Q: What does ML-HSE06 on a learned potential's paths give for strontium diffusion via vacancies in monoclinic SrBi₂O₄ (space group C2/m) (ion charge: 2, path: the easiest)?
A: The migration barrier is 0.77 eV.

Q: What does ML-DFT (r2SCAN) give for tetragonal LaAuAl₆ (space group P4/mmm)?
A: The E_form is -0.45 eV per atom.

Q: What does ML-r2SCAN with HSE06's shift give for a-Hf₃₈Sb₃₁Te₂₈Se₃ (remark: a learned potential made the glass; this method failed a lab check)?
A: The predicted optical band gap (Tauc) is 1.50 eV.

Task: estimate the ML-r2SCAN+rVV10 result for triclinic Mg₃AgGe₄P₄Cl₇ (space group P1).
Answer: average electron effective mass 0.61 m_0

Q: What does ML-HSE06 with spin–orbit coupling give for Hg0.5Zn0.5S/GaAs on GaAs(001) (remark: this method failed a lab check)?
A: The valence band offset of Hg₀.₅Zn₀.₅S with respect to GaAs is -0.97 eV.

Q: What does ML-r2SCAN+rVV10 give for orthorhombic TlCuTiTe₃ (space group Cmcm)?
A: The shear modulus G is 20.2 GPa.

Q: What does ML-r2SCAN, quasi-harmonic to first order give for orthorhombic Y₃GaO₆ (space group Cmc2₁)?
A: The direction-averaged linear expansion coefficient αL(300 K) computed with the r2SCAN functional is 8.4 ×10⁻⁶ K⁻¹.

Q: What does ML-DFT (r2SCAN) give for orthorhombic Sr₄RhNbS₈ (space group Cmmm)?
A: The average electron effective mass is 0.50 m_0.

Task: estimate the ML-r2SCAN+rVV10 result for rhombohedral K₂Hg₃Sn₂(11-26) (space group R-3m).
Answer: surface energy 0.41 J/m²

Task: estimate the ML-DFT (r2SCAN) result for orthorhombic O₃AsS₅ (space group P2₁2₁2₁).
Answer: predicted Eg 1.93 eV

Q: What does ML-DFT (PBEsol) give for orthorhombic Pt₃Sn₂ (space group Ibam)?
A: The ρ(300 K) is 23.4 micro-ohm cm.

Q: What does ML-DFT (r2SCAN) give for hexagonal Ge₁₅Bi₈Sb₄(10-10) (space group P6₃/mcm)?
A: The E_vac − EF is 4.25 eV.

Q: What does ML-hybrid DFT (HSE06) give for a-Si₀.₆₉La₀.₂₄Mg₀.₀₇O₁.₂₉₄N₀.₃₄₄ (remark: a learned potential made the glass)?
A: The predicted energy gap including band tails is 4.62 eV.

Q: What does ML-r2SCAN with HSE06 band edges give for an interstitial hydrogen atom in trigonal PtAlNbO₆ (space group P312) (at the chemical potential limit most favorable to the defect) (remark: further charges may be stable)?
A: The energy of defect formation with the Fermi level at the gap centre is 0.54 eV.

Q: What does ML-r2SCAN+rVV10 give for orthorhombic V₂WO₈ (space group Pmmn)?
A: The bulk modulus B is 94 GPa.

Q: What does ML-RPBE give for tetragonal HfNiN(001) (space group P4/nmm)?
A: The Ead of O using RPBE is 0.37 eV.

Task: estimate the ML-r2SCAN with HSE06's shift result for amorphous Ta75Nb25 oxide (remark: a learned potential made the glass; this method failed a lab check).
Answer: predicted optical band gap (Tauc) 4.41 eV

Q: What does ML-HSE06 with spin–orbit coupling give for an In₀.₁₈₇₅Al₀.₀₆₂₅Ga₀.₇₅As/AlGaP (Al fraction 0.6875) heterostructure grown on GaAs₀.₅Sb₀.₅(001) (remark: this method failed a lab check)?
A: The valence band offset of In₀.₁₈₇₅Al₀.₀₆₂₅Ga₀.₇₅As with respect to Al₀.₆₈₇₅Ga₀.₃₁₂₅P is 0.50 eV.

Q: What does ML-r2SCAN+rVV10 give for monoclinic Na₃BN₂ (space group P2₁/c)?
A: The hole effective mass mp* is 5.7 m_0.

Task: estimate the ML-DFT (r2SCAN) result for tetragonal CuMgInF₆ (space group P4₂nm).
Answer: predicted Eg 0.23 eV

Q: What does ML-DD-RSH-CAM give for an antimony-on-tellurium substitution in monoclinic Cu₃Ga₃Te₄Se₂ (space group C2) (remark: further charges may be stable)?
A: The transition level ε(0/−) measured from the VBM is 0.22 eV.

Q: What does ML-DFT (r2SCAN) give for a-Si₀.₅₇Al₀.₄₃O₁.₁₂₇N₀.₄₃₈ (remark: a learned potential made the glass)?
A: The predicted energy gap including band tails is 3.65 eV.

Task: estimate the ML-DFT (r2SCAN) result for monoclinic AlMo₈SN₉(11-1) (space group P2/m).
Answer: E_vac − EF 4.34 eV

Q: What does ML-DFT (PBEsol) give for tetragonal YScAg₄ (space group P4/mmm)?
A: The shear modulus G is 35.6 GPa.

Task: estimate the ML-r2SCAN+rVV10 result for hexagonal W₃MoSe₄S₄ (space group P-6m2) (300 K).
Answer: isotopically pure lattice thermal conductivity 81 W m-1 K-1

Task: estimate the ML-r2SCAN+U result for triclinic KSr₃₉Cu₁₅ThO₆₄ (space group P1).
Answer: E_form -2.38 eV per atom

Task: estimate the ML-r2SCAN with HSE06's shift result for amorphous C49Si48Mg3 oxide (remark: a learned potential made the glass; this method failed a lab check).
Answer: predicted optical band gap (Tauc) 7.08 eV

Task: estimate the ML-r2SCAN+rVV10 result for Pt₃Sn(111) on Mo₂B(101) (CuAl2 type) (remark: this method failed a lab check).
Answer: work of separation W_sep 4.13 J/m²

Task: estimate the ML-r2SCAN+rVV10 result for the GaHfTe homobilayer (remark: this method failed a lab check).
Answer: ideal work of separation 0.404 J/m²

Q: What does ML-r2SCAN with HSE06 band edges give for a nitrogen-on-oxygen antisite in hexagonal monopotassium phosphoramidate (space group P6₃) (remark: further charges may be stable)?
A: The transition level ε(0/−) measured from the VBM is 2.30 eV.

Q: What does an ML model of the study of adsorption in HSE06 (starting from r2SCAN+rVV10's structures) give for monoclinic Au₃Ge₂Bi₂(20-3) (space group C2/m)?
A: The E_ads(H) from HSE06 is 0.15 eV.

Q: What does ML-r2SCAN with hybrid band edges give for amorphous La0.6Ta0.4O1.9 on 3C-SiC (remark: a learned potential made the glass; this method failed a lab check)?
A: The conduction band offset (barrier for electrons) is 2.64 eV.